According to ML-evGW0, La2MnN3 (Immm) has a predicted E_g of 0.5 eV. According to ML-DFT (r2SCAN), the (100) surface of Zn2Co2Sn3Pt3O16 (I-4) has an IP of 5.5 eV. According to ML-r2SCAN+rVV10 with HSE06 band edges, the MgSiN2(100)–V(110) interface has a Schottky barrier to the conduction band of 2.5 eV. According to ML-DFT (r2SCAN), the Be3Ta/a-ZrO2 interface, with 2 O/nm² at the interface (remark: a learned potential made the glass) has an unrelaxed work of adhesion of 3.8 J/m². According to ML-DFT (r2SCAN), a (001)-oriented surface of Si17S6Se14 (P21) has an IP of 5.4 eV. At the ML-hybrid DFT (HSE06) level, Li6HfMg8Al3Te4P9 (P1) shows a high-frequency dielectric constant of 6.1. At the ML-r2SCAN+rVV10 level, amorphous indium lead oxide (Pb/(In+Pb) = 0.47) (remark: a learned potential made the glass) shows a Young's modulus of 49 GPa. According to ML-hybrid DFT (HSE06), CH3EuO7S (P43) has a high-frequency dielectric constant of 2.9.